Estimated by a model fitted to DFT

## P-421m BaSe3(101) on Fm-3m SrCl2(111)
ML-estimated r2SCAN+rVV10 results
work of separation W_sep: 0.29 J/m^2